Output of a DFT surrogate:

We ran ML-r2SCAN+rVV10 on RbP (P2_12_12_1) and found that its hole mass is 1.4 m_e. When rock-salt MgO(100) contacted by hexagonal Hf3Al3C5(0001) is calculated with ML-r2SCAN+rVV10 with HSE06 band edges (remark: this method failed a lab check), the electron barrier is 2.1 eV. When AgHg2Cl5 (P2_1/m) is calculated with ML-r2SCAN+rVV10 (remark: without LO-TO splitting), the top optical phonon is 321 cm⁻¹. When Mn2Cu8Mo21Se25 (P-4m2) is calculated with ML-r2SCAN, the energy of formation is -0.5 eV per atom. When BaMgAl3 (P-3m1) is calculated with ML-r2SCAN, the resistivity at 300 K is 30 μΩ cm. We ran ML-HSE06 on the (010) facet of CdZnO2 (Pna2_1) (from the bulk band edges) and found that its ionization potential is 6.7 eV. We ran ML-HSE06+SOC on In0.1875Ga0.8125P/In0.25Al0.75P on GaP(001) (remark: this method failed a lab check) and found that its electron barrier from the first layer into the second is -0.4 eV. When BiCu2SbSe4 (P3m1) is calculated with ML-r2SCAN, the mean lattice thermal conductivity with one isotope of each element at 300 K by the Boltzmann equation in r2SCAN is 1.0 W/(m K). When MgFe4Al (F-43m) is calculated with ML-r2SCAN, the plasma frequency is 4.5 eV. We ran ML-r2SCAN+rVV10 with HSE06 band edges on I-42d AgAlS2(101) on F-43m CdS(110) and found that its valence offset (film less substrate) is 0.2 eV. When amorphous zirconium lanthanum aluminum oxide (La/(Zr+La+Al) = 0.27, Al/(Zr+La+Al) = 0.27) is calculated with ML-r2SCAN+rVV10 (remark: a learned potential made the glass), the formation energy is -3.6 eV/atom. We ran ML-r2SCAN+rVV10 on amorphous S-C-H-N (25 at.% C, 24 at.% H and 8 at.% N, balance S, 2.510 g/cm3) (remark: a learned potential made the glass) and found that its formation energy is 0.1 eV/atom. When the marcasite-type CuSe2(010)/rhombohedral InSe(0001) interface is calculated with ML-r2SCAN+rVV10 (remark: this method failed a lab check), the work of separation is 0.3 J/m². When ThTe4 (I222) is calculated with ML-r2SCAN+rVV10, the mean electron mass is 0.4 electron masses. We ran ML-r2SCAN on FeSc2W2O12 (Pbcn) and found that its shear modulus is 29 GPa. We ran ML-HSE06 on S_P in AlGeP (P3m1) (remark: further charges may be stable) and found that its transition level above valence band (+1/0) is 1.3 eV.